Approximate values from a learned model for real and hypothetical materials:

With ML-r2SCAN+U, we obtain for In2CrTiO6 in No. 146 a me* of 0.98 m_0.